These calculated values have been blurred a little, so none is exact

InP (space group F-43m), mobile interstitial Au with charge +1, zinc-blende
functional: approximate HSE06
migration energy (in all three dimensions): 0.63 eV

Al2O3, interstitial Ru atoms with charge +1, θ-phase, unpaired electrons: 1
functional: approximate r2SCAN
migration barrier (along [0 1 0]): 0.59 eV

BN (space group F-43m), vacancy-mediated Fe_B (V_B partner), q = -3, zinc-blende, unpaired electrons: 1
functional: approximate r2SCAN
migration barrier (in all three dimensions): 4.45 eV

rutile SnO2, Sb_Sn-Zn_Sn complex
functional: approximate HSE06
binding energy (positive if they attract) (Sb_Sn(+1) + Zn_Sn(-2) → Sb_Sn–Zn_Sn(-1)): 0.77 eV